Estimated by a model fitted to DFT

Crystal	Functional	W_sep [J m-2]
R-3m Y2C(10-14) on P63/mcm Mn5Ge3(10-10)	ML-estimated r2SCAN+rVV10	2.2
ErMg(100) [Pm-3m] on NdGa2(0001) [P6/mmm]	ML-estimated r2SCAN+rVV10	2.7